Estimates, from a fitted model

For each compound: ML-estimated band gap energy [electron-volts]; ML-estimated polycrystalline bulk modulus [gigapascals]; ML-estimated melting point [kelvin]; ML-estimated heat conductivity [W/(cm K)]; ML-estimated volume per atom [Å^3]
Se0.8Si0.2O2 = 5.0, 32.9, 730, 0.0220, 13.67
Ga1 Na1 S8 Te3 = 1.9, 21.9, 690, 0.0084, 25.9
aluminum gallium nitride Al0.61Ga0.39N = 4.8, 204, 2300, 0.334, 10.82
K1.88Rb0.12SeO4 = 5.2, 26.7, 980, 0.0125, 17.30
Si0.98Se0.02O2 (P4_2/mnm, No. 136) = 8.3, 311, 1700, 0.62, 7.81
magnesium cadmium zinc sulfide MgCd2ZnS4 = 3.2, 64, 1500, 0.0356, 22.9
O4 Pb1 Te1 (P2_1/c, No. 14) = 3.2, 72, 1200, 0.0202, 14.15
silver molybdenum selenide Ag2MoSe4 = 1.3, 18.6, 810, 0.0117, 26.1